## Cs4OBr2 in I4/mmm, neutral O vacancy, O-rich
ML-r²SCAN results
E<sub>f</sub>: 3.55 eV

## ZrAl2C3 in Pnma
ML-r²SCAN results
bulk modulus K: 189 GPa

## Cu<sub>3</sub>PI<sub>3</sub> in Cmc2<sub>1</sub>, #36
ML-r2SCAN+rVV10 results
bulk modulus K: 29.7 GPa

## ruthenium(0001)/TaN-terminated ditantalum nitride (−12−11) stack
ML-r2SCAN+rVV10 results
remark: this method failed a lab check
work of separation W<sub>sep</sub>: 4.96 J/m2

## (001)-oriented VAg<sub>3</sub> surface in P4/nmm, #129
ML-r²SCAN results
electron work function: 4.14 eV

## (101)-oriented K<sub>3</sub>U<sub>4</sub>O<sub>12</sub> surface in P1, #1
ML-r²SCAN results
E<sub>vac</sub> − E<sub>VBM</sub>: 3.37 eV

## Ge<sub>1−x</sub>Sn<sub>x</sub> (x = 0.03125)/gallium arsenide heterojunction, coherently strained to (001)-oriented GaAs
ML-HSE06 + SOC results
remark: this method failed a lab check
band offset VBM(Ge<sub>0.96875</sub>Sn<sub>0.03125</sub>) − VBM(GaAs): 0.64 eV

## MgCrF<sub>5</sub> in C2/c, #15, neutral Mg-site vacancy, Mg-rich growth conditions
ML-r2SCAN+U results
E<sub>f</sub>: 10.53 eV

## zinc-blende aluminum antimonide (110)/tetragonal barium ditelluride (112) heterointerface
ML-r2SCAN+rVV10 with HSE06 band edges results
band offset VBM(AlSb) − VBM(BaTe<sub>2</sub>): 0.00 eV

## KRbHf6H8N6O8 in Ibam
ML-HSE results
predicted energy gap: 4.27 eV

## δ-NbN(100)/cubic aluminum arsenide (100) junction
ML-r2SCAN+rVV10 results
remark: this method failed a lab check
work of separation W<sub>sep</sub>: 1.39 J/m2

## amorphous 56.6SnO<sub>2</sub>·15.1In<sub>2</sub>O<sub>3</sub>·22.9SiO<sub>2</sub>·5.4P<sub>2</sub>O<sub>5</sub>
ML-r²SCAN results
remark: a learned potential made the glass
static relative permittivity: 11.6

## (101)-oriented Ti<sub>2</sub>IrPt surface in P4/mmm, #123
ML-r²SCAN results
electron work function: 4.13 eV

## PS<sub>2</sub> in C2, #5, Ge-on-P substitution
ML-HSE results
remark: further charges may be stable
charge-state transition level (1+/0) referenced to the VBM: 0.55 eV

## Gd<sub>7</sub>YO<sub>12</sub> in I2<sub>1</sub>2<sub>1</sub>2<sub>1</sub>, #24, at a temperature of 300 K
ML-r²SCAN results
lattice thermal conductivity κ<sub>pure</sub> of isotopically pure material: 9.6 W m-1 K-1

## BaV<sub>6</sub>O<sub>16</sub> in P-1, #2
ML-r2SCAN+U and HSE06 results
high-frequency dielectric constant ε<sub>∞</sub>: 4.83

## Zn2FeAl3O8 in R-3m, at 300 K
ML-r2SCAN+U results
lattice thermal conductivity κ<sub>pure</sub> of isotopically pure material: 25.8 W m-1 K-1

## R-3m Bi2Te3(0001) on I41/amd TbVO4(100)
ML-r2SCAN+rVV10 results
remark: this method failed a lab check
work of separation W<sub>sep</sub>: 0.30 J/m2

## Ti2WRh9 in P4/mmm, Ti and W on each other's sites, charge: 0
ML-r²SCAN results
defect formation energy E<sub>form</sub> of a closely spaced antisite pair: -0.11 eV

## (102)-oriented BaPt<sub>3</sub>(V<sub>2</sub>O<sub>7</sub>)<sub>2</sub> surface in P2<sub>1</sub>/c, #14, from the bulk band edges
ML-HSE results
E<sub>vac</sub> − E<sub>VBM</sub>: 6.63 eV

## Pnma MoO3(100) on 4H SiC(11-20)
ML-r2SCAN+rVV10 results
remark: this method failed a lab check
work of separation W<sub>sep</sub>: 1.34 J/m2

## SnV2I6 in C2/m
ML-r2SCAN+rVV10 results
predicted energy gap: 1.79 eV

## (010)-oriented Ge<sub>12</sub>H<sub>12</sub>BIN<sub>8</sub>Pb surface in P-1, #2, from the bulk band edges
ML-HSE results
E<sub>vac</sub> − E<sub>VBM</sub>: 5.11 eV

## Zr<sub>2</sub>Te<sub>3</sub> in R-3m, #166
ML-r2SCAN+rVV10 results
bulk modulus K: 36.3 GPa

## vanadium ditelluride/single-layer gallium(II) sulfide contact
ML-r2SCAN+rVV10 results
unrelaxed interfacial cleavage energy: 0.25 J/m2

## AgW<sub>23</sub>N<sub>48</sub> in C2, #5
ML-HSE results
predicted energy gap: 0.20 eV

## CoSb<sub>2</sub>O<sub>4</sub> in P4<sub>2</sub>/mbc, #135
ML-HSE results
high-frequency dielectric constant ε<sub>∞</sub>: 4.35

## C2/m NbSb2(20-1) on Cmc21 BaMgF4(010)
ML-r2SCAN+rVV10 results
remark: this method failed a lab check
work of separation W<sub>sep</sub>: 0.31 J/m2

## Y<sub>2</sub>MgPdO<sub>6</sub> in R3, #146
ML-r²SCAN results
electron band mass: 3.1 mₑ

## Cs<sub>5</sub>K<sub>4</sub>Ga<sub>3</sub>Cu<sub>6</sub>As<sub>16</sub> in Pnma, #62, temperature: 300
ML-r2SCAN+rVV10 results
κ<sub>L</sub> (avg., isotopically pure, 300 K, r2SCAN-BTE): 0.60 W m-1 K-1

## CaSn<sub>x</sub>Ge<sub>1−x</sub>O<sub>3</sub> (x = 0.5)/strontium stannate heterojunction, coherently strained to (001)-oriented LaAl<sub>0.5</sub>Ga<sub>0.5</sub>O<sub>3</sub>
an ML model of a dielectric-dependent hybrid + SOC results
remark: this method failed a lab check
band offset CBM(SrSnO<sub>3</sub>) − CBM(CaSn<sub>0.5</sub>Ge<sub>0.5</sub>O<sub>3</sub>): -0.19 eV

## FrAu(SO4)2 in Pm, at 300 K
ML-r²SCAN results
lattice thermal conductivity κ<sub>pure</sub> of isotopically pure material: 0.91 W m-1 K-1